Cs2RbLiCl4 (P2/m) was studied in ML-r²SCAN+rVV10, where its predicted band gap Eg equals 5.33 eV. Y24FeCo3Ge8 (P-62m) was studied in ML-r²SCAN, where its predicted band gap Eg equals 0.00 eV. Within ML-r²SCAN, the (331) surface of TiCu12 (Fm-3m) is found to have a surface formation energy of 1.75 J m-2. Within ML-r²SCAN+rVV10 with HSE06 band edges, cubic potassium hexachloropalladate(IV) (110) on a cubic magnesium sulfide (100) substrate is found to have a barrier height for holes going from K₂PdCl₆ to MgS of -1.48 eV. Within ML-r²SCAN, a TiIr₃/AlGaAs₂(110) stack is found to have an interface energy of 0.78 J m-2. Within ML-r²SCAN with HSE06 band edges, a ZrRh₃/silicon(110) stack (remark: this method failed a lab check) is found to have an n-type Schottky barrier height of 0.59 eV. LiBe₄Ge₃As₃P (P4/nmm, tetragonal) was studied in ML-r²SCAN+rVV10, where its Drude plasma frequency equals 4.16 eV. Within ML-HSE06, GaTaO₄ (C2/m, monoclinic) (remark: without LO-TO splitting) is found to have a highest-frequency Γ mode without LO–TO splitting of 951 1/cm. Within ML-r²SCAN, Pt₃Au/a-HfSiO₄, with 7 O/nm² at the interface (remark: a learned potential made the glass; this method failed a lab check) is found to have an effective workfunction Φ_eff of 6.49 eV. ordered Rh₂As₀.₈P₀.₂ (R3̄m, rhombohedral) was studied in ML-r²SCAN, where its bulk modulus B0 equals 212 GPa. Ca₅Fe₄Au (Cm, monoclinic) was studied in ML-r²SCAN, where its Drude plasma frequency equals 2.07 eV. amorphous Ge₂₀As₃₃Te₄₇ was studied in ML-r²SCAN+D3 (remark: a learned potential made the glass), where its predicted E_gap (excl. tail states) equals 1.03 eV. Imm2 Cu2SnTe3(010) on R-3m PtCoO2(01-12) was studied in ML-r²SCAN+rVV10 (remark: this method failed a lab check), where its work per unit area to separate the interface into two free surfaces equals 0.87 J m-2. Within ML-r²SCAN, Ga₂FeTe₆ (Amm2, orthorhombic) is found to have a bulk modulus B0 of 20.3 GPa. The (010) surface of Na7GaNb2O10 (P2/c) was studied in ML-r²SCAN, where its ionisation energy equals 4.39 eV. Mn₂Zr₃P₅(201̄) (C2/m, monoclinic) was studied in ML-r²SCAN, where its workfunction equals 4.30 eV.